Machine-learning estimates, not calculations

compound, theory, remark, result
P63/mmc Ti(0001) on P-6m2 ZrTe(10-11), ML-r2SCAN+rVV10, -, ideal work of separation (W_sep) 3.22 J/m^2
LiTaO3(10−10) covered by La(001), ML-r2SCAN+rVV10, this method failed a lab check: a work of adhesion's change between two substrates, separation work 1.54 J/m^2
YF3(001) covered by Cu(111), ML-r2SCAN+rVV10, this method failed a lab check: a work of adhesion's change between two substrates, separation work 0.66 J/m^2
P42/mnm V8N(100) on Pnnm RuAs2(101), ML-r2SCAN+rVV10, this method failed a lab check: work of separation, ideal work of separation (W_sep) 4.33 J/m^2
Li2CO3(001) covered by Sb(0001), ML-r2SCAN+rVV10, this method failed a lab check: a work of adhesion's change between two substrates, separation work 0.23 J/m^2
Cu(111)/W2C(101), ML-r2SCAN+rVV10, -, ideal work of separation (W_sep) 3.59 J/m^2
YNi2(100)/HgI2(001), ML-r2SCAN+rVV10, this method failed a lab check: work of separation, ideal work of separation (W_sep) 2.06 J/m^2
Hf3AlN(001)/Cu(100), ML-r2SCAN+rVV10, -, ideal work of separation (W_sep) 3.31 J/m^2
FeB(110)/CaAg(010), ML-r2SCAN+rVV10, -, ideal work of separation (W_sep) 1.84 J/m^2
TaN(10-11) [P-6m2]/CoGe2(201), ML-r2SCAN+rVV10, -, ideal work of separation (W_sep) 3.78 J/m^2
PtIn2(110)/CuInTe2(110), ML-r2SCAN+rVV10, this method failed a lab check: work of separation, ideal work of separation (W_sep) 1.1 J/m^2
MnIr(101)/Mg2PN3(100), ML-r2SCAN+rVV10, this method failed a lab check: work of separation, ideal work of separation (W_sep) 1.67 J/m^2
Nb3Sn(100)/MoP(0001), ML-r2SCAN+rVV10, -, ideal work of separation (W_sep) 4.32 J/m^2
Cmcm HfGe2(021) on Pm-3m VIr3(100), ML-r2SCAN+rVV10, -, ideal work of separation (W_sep) 4.25 J/m^2
I4/mcm Ta2B(001) on Fm-3m NbC(100), ML-r2SCAN+rVV10, -, ideal work of separation (W_sep) 3.94 J/m^2
P21/c Ca3WO6(10-1) on P-43m Cu3TaSe4(110), ML-r2SCAN+rVV10, -, ideal work of separation (W_sep) 1.24 J/m^2
Ir(111)/MoO3(100), ML-r2SCAN+rVV10, this method failed a lab check: work of separation, ideal work of separation (W_sep) 1.09 J/m^2
YGe(111)/GeS(100), ML-r2SCAN+rVV10, this method failed a lab check: work of separation, ideal work of separation (W_sep) 0.9 J/m^2
LaRh2(100)/RbO(011), ML-r2SCAN+rVV10, this method failed a lab check: work of separation, ideal work of separation (W_sep) 0.76 J/m^2
Fd-3m LiGa(110) on P-3m1 CaO2H2(0001), ML-r2SCAN+rVV10, this method failed a lab check: work of separation, ideal work of separation (W_sep) 0.56 J/m^2
IrSi(101)/InGaO3(0001), ML-r2SCAN+rVV10, this method failed a lab check: work of separation, ideal work of separation (W_sep) 2.02 J/m^2
I-42d AgGaS2(103) on I-42d AgAlS2(103), ML-r2SCAN+rVV10, -, ideal work of separation (W_sep) 1.36 J/m^2
Si2CN4(100)/PbTe(100), ML-r2SCAN+rVV10, -, ideal work of separation (W_sep) 0.46 J/m^2
Cd(10-10)/IrSi(010), ML-r2SCAN+rVV10, -, ideal work of separation (W_sep) 2.35 J/m^2
Ta2N(10-10)/Gd3GaO6(110), ML-r2SCAN+rVV10, this method failed a lab check: work of separation, ideal work of separation (W_sep) 2.27 J/m^2
Th(111)/cubic GaN(110), ML-r2SCAN+rVV10, this method failed a lab check: work of separation, ideal work of separation (W_sep) 2.9 J/m^2
Pa-3 PdSb2(111) on Fm-3m Rb2S(111), ML-r2SCAN+rVV10, this method failed a lab check: work of separation, ideal work of separation (W_sep) 0.64 J/m^2
Ni3S2(10-11)/BeO(10-10), ML-r2SCAN+rVV10, this method failed a lab check: work of separation, ideal work of separation (W_sep) 0.54 J/m^2
CaCO3(10-14)/Na2PtO2(011), ML-r2SCAN+rVV10, -, ideal work of separation (W_sep) 0.79 J/m^2
TbVO4(100)/AgAlTe2(101), ML-r2SCAN+rVV10, -, ideal work of separation (W_sep) 0.57 J/m^2
Pm-3m BaMoO3(110) on P4/nmm BiOBr(001), ML-r2SCAN+rVV10, this method failed a lab check: work of separation, ideal work of separation (W_sep) 0.54 J/m^2
LaMg(110)/Ta(110), ML-r2SCAN+rVV10, -, ideal work of separation (W_sep) 2.61 J/m^2